# Properties predicted by machine learning for real and hypothetical materials (not calculations)

Calculations on KTa0.5Nb0.5O3/La0.5Bi0.5In0.5Lu0.5O3 on KNbO3(001) with an ML model of a dielectric-dependent hybrid+SOC (remark: this method failed a lab check) yield a valence band offset ΔEv (positive if lower in La0.5Bi0.5In0.5Lu0.5O3) of -0.93 eV.
Calculations on the NaNbO3/BiInO3 heterojunction (substrate: KTa0.25Nb0.75O3(001)) with an ML model of a dielectric-dependent hybrid+SOC (remark: this method failed a lab check) yield a valence band offset ΔEv (positive if lower in BiInO3) of -0.68 eV.
Calculations on the KNbO3/CaHf0.25Ti0.75O3 heterojunction (substrate: KTa0.75Nb0.25O3(001)) with an ML model of a dielectric-dependent hybrid+SOC (remark: this method failed a lab check) yield a valence band offset ΔEv (positive if lower in CaHf0.25Ti0.75O3) of 0.16 eV.
With an ML model of a dielectric-dependent hybrid+SOC, we obtain for the BaSnO3/KTaO3 heterojunction (substrate: PrScO3(001)) (remark: this method failed a lab check) a valence band offset ΔEv (positive if lower in KTaO3) of -0.40 eV.
Calculations on the K0.5Na0.5Ta0.25Nb0.75O3/SrHfO3 heterojunction (substrate: AgTa0.75Nb0.25O3(001)) with an ML model of a dielectric-dependent hybrid+SOC (remark: this method failed a lab check) yield a valence band offset ΔEv (positive if lower in SrHfO3) of 0.31 eV.
With an ML model of a dielectric-dependent hybrid+SOC, we obtain for the β-Al0.5In0.5GaO3/β-Al1.5In0.5O3 heterojunction (substrate: β-Al0.25Ga1.75O3(001)) (remark: this method failed a lab check) a valence band offset ΔEv (positive if lower in β-Al1.5In0.5O3) of 0.50 eV.
With an ML model of a dielectric-dependent hybrid+SOC, we obtain for the Y0.5Bi0.5InO3/SrSnO3 heterojunction (substrate: PbSnO3(001)) (remark: this method failed a lab check) a valence band offset ΔEv (positive if lower in SrSnO3) of 1.44 eV.
Calculations on La0.5Y0.5Al0.5Sc0.5O3/Ba0.5Sr0.5TiO3 on SrTiO3(001) with an ML model of a dielectric-dependent hybrid+SOC (remark: this method failed a lab check) yield a valence band offset ΔEv (positive if lower in Ba0.5Sr0.5TiO3) of -0.40 eV.
Calculations on the CaSnO3/NaSbO3 heterojunction (substrate: Na0.5Ag0.5SbO3(001)) with an ML model of a dielectric-dependent hybrid+SOC (remark: this method failed a lab check) yield a valence band offset ΔEv (positive if lower in NaSbO3) of 0.14 eV.
Calculations on the LaAl0.25Sc0.75O3/K0.5Ag0.5Nb0.75Sb0.25O3 heterojunction (substrate: Ba0.5Ca0.5Zr0.5Hf0.5O3(001)) with an ML model of a dielectric-dependent hybrid+SOC (remark: this method failed a lab check) yield a valence band offset ΔEv (positive if lower in K0.5Ag0.5Nb0.75Sb0.25O3) of -0.22 eV.
With an ML model of a dielectric-dependent hybrid+SOC, we obtain for KNbO3/SrZrO3 on SrHfO3(001) (remark: this method failed a lab check) a valence band offset ΔEv (positive if lower in SrZrO3) of 0.76 eV.
Calculations on the YGaO3/K0.5Ag0.5NbO3 heterojunction (substrate: KTa0.5Sb0.5O3(001)) with an ML model of a dielectric-dependent hybrid+SOC (remark: this method failed a lab check) yield a valence band offset ΔEv (positive if lower in K0.5Ag0.5NbO3) of -0.51 eV.